ML-r²SCAN gives Sb2Pd4SnGe3 in P-4m2 a perceptual lightness L* of 83.
ML-r²SCAN predicts that Y3FeSn5 in P-62m has a perceptual lightness L* of 79.
ML-r2SCAN+rVV10 gives FeGaPd2Ba2 in Ibam a perceptual lightness L* of 77.
ML-r²SCAN predicts that Y2Er6Si12Ni15Ir4 in Imm2 has a perceptual lightness L* of 76.
ML-r²SCAN predicts that Rh9Mg5P7 in P2/m has a perceptual lightness L* of 75.
ML-r²SCAN predicts that Sc3ZrTe2Se2 in Cm has a perceptual lightness L* of 66.
ML-r²SCAN predicts that AgTiSb4 in P6/mmm has a perceptual lightness L* of 81.
ML-r²SCAN gives BaWMo6 in P4/mmm a perceptual lightness L* of 81.